## Sr4NiSb3Y12 in Im-3m
ML-r2SCAN+U results
interband ε2 at 1.25 eV: 21

## CdCaBr4 in C2/m
ML-r2SCAN+SOC results
k-linear spin-splitting coefficient of the valence band: 0.000 eV Å